Approximate values from a learned model for known or invented materials:

formula, space group, method, estimated VBM–CBM gap [eV]
TaI2·2H2O, C2/m, ML-r2SCAN+U+rVV10, 1.6